Compound & Theory & Electron Schottky barrier [eV] \\
\hline
Si2N2O(010) (sinoite type)–TiN(001) interface & ML-r2SCAN+rVV10 with HSE06 band edges & 3.71 \\